# Output of a DFT surrogate for materials that may not exist

## PbZrxHf1−xO3 (x = 0.25)/CaZrO3 heterojunction (substrate: YGa0.25Lu0.75O3(001))
an ML model of a dielectric-dependent hybrid with spin–orbit coupling results
remark: this method failed a lab check
conduction band offset (CaZrO3 relative to PbZr0.25Hf0.75O3): 1.93 eV

## β-(AlxGa1−x)2O3 (x = 0.75)/β-AlGaO3 heterojunction (substrate: β-Al1.5Ga0.5O3(010))
an ML model of a dielectric-dependent hybrid with spin–orbit coupling results
remark: this method failed a lab check
conduction band offset (β-AlGaO3 relative to β-Al1.5Ga0.5O3): -0.42 eV

## LaxY1−xScO3 (x = 0.5)/BaTiO3 heterojunction (substrate: LaAl0.5In0.5O3(001))
an ML model of a dielectric-dependent hybrid with spin–orbit coupling results
remark: this method failed a lab check
conduction band offset (BaTiO3 relative to La0.5Y0.5ScO3): -2.87 eV

## LaScO3/SrHfO3 heterojunction (substrate: SmScO3(001))
an ML model of a dielectric-dependent hybrid with spin–orbit coupling results
remark: this method failed a lab check
conduction band offset (SrHfO3 relative to LaScO3): -0.40 eV

## AgNbO3/LaAlO3 heterojunction (substrate: K0.5Ag0.5NbO3(001))
an ML model of a dielectric-dependent hybrid with spin–orbit coupling results
remark: this method failed a lab check
conduction band offset (LaAlO3 relative to AgNbO3): 2.36 eV

## β-AlxIn1−xGaO3 (x = 0.75)/β-(AlxGa1−x)2O3 (x = 0.25) heterojunction (substrate: β-Al0.25In0.25Ga1.5O3(010))
an ML model of a dielectric-dependent hybrid with spin–orbit coupling results
remark: this method failed a lab check
conduction band offset (β-Al0.5Ga1.5O3 relative to β-Al0.75In0.25GaO3): -0.06 eV

## SrHfxTi1−xO3 (x = 0.5)/SrxPb1−xZrO3 (x = 0.5) heterojunction (substrate: KTaO3(001))
an ML model of a dielectric-dependent hybrid with spin–orbit coupling results
remark: this method failed a lab check
conduction band offset (Sr0.5Pb0.5ZrO3 relative to SrHf0.5Ti0.5O3): 0.49 eV

## β-Al0.75In0.25GaO3/β-Al1.5Ga0.5O3 on β-Al0.25Ga1.75O3(001)
an ML model of a dielectric-dependent hybrid with spin–orbit coupling results
remark: this method failed a lab check
conduction band offset (β-Al1.5Ga0.5O3 relative to β-Al0.75In0.25GaO3): 0.86 eV

## KTaO3/LaScO3 heterojunction (substrate: KSbO3(001))
an ML model of a dielectric-dependent hybrid with spin–orbit coupling results
remark: this method failed a lab check
conduction band offset (LaScO3 relative to KTaO3): 2.53 eV

## β-(AlxGa1−x)2O3 (x = 0.625)/β-Al1.25In0.5Ga0.25O3 heterojunction (substrate: β-AlIn0.25Ga0.75O3(001))
an ML model of a dielectric-dependent hybrid with spin–orbit coupling results
remark: this method failed a lab check
conduction band offset (β-Al1.25In0.5Ga0.25O3 relative to β-Al1.25Ga0.75O3): -0.68 eV

## BaxPb1−xHfO3 (x = 0.5)/PbSnO3 heterojunction (substrate: BaSnO3(001))
an ML model of a dielectric-dependent hybrid with spin–orbit coupling results
remark: this method failed a lab check
conduction band offset (PbSnO3 relative to Ba0.5Pb0.5HfO3): -1.44 eV

## β-Al0.25In0.5Ga1.25O3/β-Al0.75In0.5Ga0.75O3 heterojunction (substrate: β-Al0.75Ga1.25O3(001))
an ML model of a dielectric-dependent hybrid with spin–orbit coupling results
remark: this method failed a lab check
conduction band offset (β-Al0.75In0.5Ga0.75O3 relative to β-Al0.25In0.5Ga1.25O3): 0.24 eV